In₂VO₈As (I-4m2), at 300 K; ML-r2SCAN meta-GGA; four phonon percent of heat carrying phonons scattering 12.6